At the ML-DFT-r2SCAN level, KInW2O8 (C2/c) shows a r²SCAN bandgap excluding SOC of 3.93 eV.

At the ML-DFT-r2SCAN level, La3Au2B2N3 (I4/mmm) shows a K/μ of 2.29.

According to ML-DFT-r2SCAN, Ti3Pt4Sn4 (Immm) has a C13 of 107 GPa.

At the ML-DFT-r2SCAN level, Ca8GaNiAgMoPd4 (I-4) shows an Im(ε) at 633 nm of 11.9.

At the ML-DFT-r2SCAN level, ZrPdGa2 (I4mm) shows a C11 of 217 GPa.

According to ML-r2SCAN+rVV10, Pd2GeO6 (C2/m) has a maximum phonon gap of 20 cm-1.

At the ML-DFT-r2SCAN level, AgIn2Pb (P4mm) shows a root mean square (RMS) electron velocity on the Fermi surface of 11.8 ×10⁵ m/s.

According to ML-DFT-HSE06, Y3GaAs4 (P-43m) has a D_calc of 5.33 g/cm^3.

According to ML-r2SCAN+rVV10, SrGe2Se2 (P-3m1) has a density of states at the Fermi level of 0.0247 per eV per atom.

At the ML-DFT-r2SCAN level, Ti3Nb3Mg2 (R32) shows a DOS(E_F) (with SOC) of 0.98 per eV per atom.

At the ML-DFT-r2SCAN level, Na6Mg7Sn5Ge6O32 (Fdd2) shows a magnetization M of 0.000 Bohr magnetons per atom.

At the ML-r2SCAN+U and HSE06 level, Sr2MgTi6Ge3O18 (R3) shows a max. coupling kt² of 8.62 %.